# Approximate values from a learned model for known or invented materials (not simulated directly)

Calculations on SbNaO3 (space group P4mm) with ML-r2SCAN+U yield an electron mass (along c) of 0.37 m_e.
With ML-r2SCAN+rVV10, we obtain for Mg₃PdCl₈ (space group C2/m, No. 12) an electron mass (along c) of 8.3 m_e.
With ML-r2SCAN+rVV10, we obtain for Na₂ZrSn₃Te₆S₈ (space group Cm, No. 8) an electron mass (along c) of 0.71 m_e.
Calculations on zinc silicon phosphide (space group I4̄2d, No. 122) with ML-r²SCAN yield an electron mass (along c) of 0.52 m_e.